Estimates, from a fitted model

ML-estimated thermal conductivity λ [W/(m K)]:
tetragonal Mg₂SeO (I4̄2d): 6.0
LaBi₀.₁Sb₀.₉Te₂O: 1.07
BeCr₂Se₄: 3.56
SrTiB₂O₆: 4.98
Cs₂YbDyF₈: 1.58
ScSnSe3: 1.61
cubic BSb₃ (Im3̄): 15.6
MgSnP2: 7.8